Estimates, from a fitted model

# ML-estimated Debye temperature θ_D [K]; ML-estimated bulk modulus [GPa]; ML-estimated formation enthalpy [eV/atom]
Ag3Pt2SbO6, 240 128 -0.72
Al2.9Ge0.1Fe, 550 117 -0.28
CaAs2, 290 45.9 -0.77
S2Pt3Si, 220 144 -0.55
TlYbCa4, 180 24.7 -0.29
Ge1.928Sb1.456Y0.364Te4.64Pb0.613, 190 36.2 -0.34
tetragonal HfSe (No. 129), 310 128 -1.3
Sn4Mg7Ce3, 260 50 -0.50
CuMn2Sr2P2O2, 310 75 -1.6
Ru3GdSi2, 390 178 -0.72
Ta2SnC, 300 205 -0.45
AgAl2, 320 100 -0.06
SrNb4O8, 510 168 -2.8
Zn0.9Co0.1S, 340 75 -1.0
InPtFe2, 250 151 -0.22
InAu2Si2, 220 103 -0.07
Fe2Ir2O7, 460 252 -1.2
YbNa, 130 13.5 0.00
Ni3HfO2, 370 197 -1.5
Ga14In6Mo4S, 240 80 -0.14
Pb4Mn4La3, 190 55 -0.40
Ca11Sb10, 250 41.7 -1.0
B9H10Nb2S2, 380 26.9 -0.26
LiSbPd2, 220 108 -0.63
orthorhombic AuPbLa (No. 44), 180 71 -0.76
PdInSb, 200 90 -0.46
Li4Ca3Ge2N6, 580 95 -0.8
Ti15Fe2S15, 490 123 -1.4
V4AlC2.29Ru0.4, 640 202 -0.54
ZnAs4O11, 400 74 -1.5
BeS0.95Se0.05, 670 104 -1.2
Nd3ScNi2Ge3Rh3, 270 116 -0.9